Surrogate-model predictions

{"formula": "Fd-3m TiW(110) [bcc (110)] on R-3m Ba2PCl(10-14)", "xc": "ML-predicted r²SCAN+rVV10", "remark": "this method failed a lab check: work of separation", "work of separation [J m⁻²]": 1.66}
{"formula": "Fm-3m ScSb(100) on P63/mmc Zr2InN(0001)", "xc": "ML-predicted r²SCAN+rVV10", "work of separation [J m⁻²]": 2.8}